Estimates, from a fitted model

Columns: ML-estimated elastic modulus [gigapascals]; ML-estimated Debye temperature θ_D [kelvin]
V₂Ga₀.₇As₀.₃C = 277, 573
CdFe₇WC₄ = 262, 460
CdSb₃ = 46.1, 164
BeCuAs = 104, 339
InMn = 99, 278
Ti2Zr3C2As3 = 233, 437
HfInO(PO₄) = 107, 348
Sr0.84Cd0.04Mg0.12S0.7Se0.3 = 79, 293